# Machine-learning estimates for possibly hypothetical materials (not simulated directly)

We ran ML-DFT (r2SCAN) on the (100) surface of NaNbVS6 [Ama2] and found that its surface formation energy is 0.2 J/m^2.
We ran ML-DFT (r2SCAN) on Ir3La/Al2O3 (remark: a learned potential made the glass; this method failed a lab check) and found that its effective work function of the metal on the dielectric is 3.7 eV.
We ran ML-DFT (r2SCAN) on the (001) facet of LiCrGeS3 [No. 11] and found that its IP is 5.0 eV.
When In(101) on Al-ended Ti2AlC(0001) (211 MAX structure) is calculated with ML-r2SCAN+rVV10 (remark: this method failed a lab check), the reversible work per unit area to separate the interface into two free surfaces is 1.5 J/m^2.
We ran ML-DFT (r2SCAN) on amorphous SiO2/HfO2 with an oxide layer of 50% Dy and 50% In, at 3.6×10¹⁴ cations/cm² (remark: a learned potential made the glass; this method failed a lab check; the HfO2 is largely crystalline) and found that its gate threshold voltage shift is -0.25 V.
When a-Sb0.3Te0.31Se0.39 is calculated with ML-r2SCAN+rVV10 (remark: a learned potential made the glass), the Young's modulus of elasticity is 20 GPa.
We ran ML-r2SCAN+rVV10 on InAlSnO4 [No. 129] and found that its formation energy from the elements is -2.1 eV atom⁻¹.
When H_{i} in InAs [No. 216] is calculated with ML-hybrid DFT (HSE06) (remark: further charges may be stable), the (1+/0) CTL above the VBM is 0.4 eV.
When a-Hf0.63La0.24Ti0.13O1.88 is calculated with ML-r2SCAN+rVV10 (remark: a learned potential made the glass), the formation energy per atom is -3.7 eV atom⁻¹.
We ran ML-r2SCAN+rVV10 and HSE06 on Ba5Sr5Ca5Se9O6 [No. 62] and found that its high-frequency dielectric constant is 4.5.
We ran ML-RPBE on the (01-1) facet of CuTa4S8 [No. 2] and found that its DFT-RPBE adsorption energy E_ads of N is 0.5 eV.
We ran ML-DFT (r2SCAN) on Mg4Ag3Zn2 [C2/m] (remark: without LO-TO splitting) and found that its maximum zone-center phonon frequency (no LO-TO splitting) is 266 cm-1.
When a film of Tm0.6Ga0.4O1.5 on 4H-SiC is calculated with ML-r2SCAN with hybrid band edges (remark: a learned potential made the glass; this method failed a lab check; 4f levels left out), the conduction band offset (Tm0.6Ga0.4O1.5 relative to 4H-SiC) is -0.2 eV.
We ran ML-r2SCAN+rVV10 on MgB2C3 [No. 15] and found that its G is 110 GPa.
When β-Al0.5Ga1.5O3/β-Al1.5In0.5O3 on β-Al0.5In0.25Ga1.25O3(010) is calculated with an ML model of a dielectric-dependent hybrid + spin-orbit coupling (remark: this method failed a lab check), the CBM of β-Al1.5In0.5O3 relative to β-Al0.5Ga1.5O3 is 0.3 eV.
We ran ML-r2SCAN+rVV10 on NaVW2S6 [No. 193] (temperature: 300) and found that its average lattice thermal conductivity κL at 300 K without isotope scattering (Boltzmann transport equation, r2SCAN) is 12 W/m·K.